Approximate values: calculated results with some random noise added.

The lowest energy found relative to the nearest-neighbour configuration for defects 5.45 Å apart in charge state -4 that approximate r2SCAN assigns to Cd_Ga-V_Ga in gallium(III) phosphide (remark: Cd_Ga–v_Ga can rearrange into a lower defect) is about -0.31 eV.
We consider Ca_Ga-N_O in monoclinic gallia, for which the approximate HSE06 binding energy of the complex ((Ca_Ga–N_O)^••• from Ca_Ga′ + N_O^••••, positive = bound) is about 1.6 eV.
System: a substitutional Mg impurity (Al or Ga site) at the Al0.5Ga0.5As/GaAs(001) interface (1.56×10¹⁴ per cm²); functional: approximate r2SCAN; dopant energy in bulk Al0.5Ga0.5As relative to bulk GaAs: about 0.0 eV.
We consider a Mo0.75W0.25Se2/BiITe heterobilayer (remark: this method failed a lab check: barrier for holes), for which the approximate r²SCAN+rVV10 with HSE06 band edges valence band offset (bottom layer relative to the top layer) is about -0.40 eV.
The short answer is that the approximate r²SCAN+rVV10 with HSE06 band edges valence band offset (film relative to the substrate) for a MgTi2O5(001) [Cmcm]/Ca2Al2O5(010) [Ima2] junction is about -1.1 eV.
What does approximate PBE0 give for the charge-state transition level (-4/-2) referenced to the VBM of C_Al-C_Al in α-aluminium oxide (remark: C_Al–C_Al(-4) may not be converged)? about 6.69 eV.
Q: What is the approximate PBE0 binding energy of the complex ((Hf_La–H_i)^× from Hf_La^• + H_i′, positive = bound) for Hf_La-H_i in A-type lanthanum(III) oxide? A: about 0.1 eV.
For reference, the approximate r²SCAN+rVV10 with HSE06 band edges conduction band offset (top layer relative to the bottom layer) for a MoSTe/phosphorene heterobilayer is about 0.4 eV.
The approximate r²SCAN (VASP, relaxed) result for the shift in the Schottky barrier for electrons of substitutional P on Si site 1 (1 Ge and 3 Si neighbours) in plane 3 of the a-Ti0.50(Si,Ge)0.50/Si0.5Ge0.5 contact (wide sample 10) is about -0.42 eV.
Applied to Mg in place of Al or Ga at the interface of AlN on GaN(0001) (2.85×10¹⁴ per cm²), approximate r2SCAN gives the energy for Al-site substitution in the AlN interior with respect to the main interfacial site as 0.24 eV.
For O_N-S_N in aluminium nitride (remark: at or just beyond a band edge in HSE06), the charge-state transition level (-1/0) under the CBM expected from approximate HSE06 is 0.10 eV.
The entry for diffusion of the P_Te-V_Te complex in cadmium(II) telluride (1+ charge state) records the approximate HSE06 migration energy (Em) for three-dimensional transport as about 1.48 eV.
We report the approximate r2SCAN E_seg at the most stable site for Tl solute in Ni at 500 K as -1.41 eV.
With the approximate HSE06 + SOC functional, the valence band offset (first layer relative to the second layer) for ZnS0.0625Se0.9375/Ge (substrate: GaAs(110)) works out to about -1.49 eV.
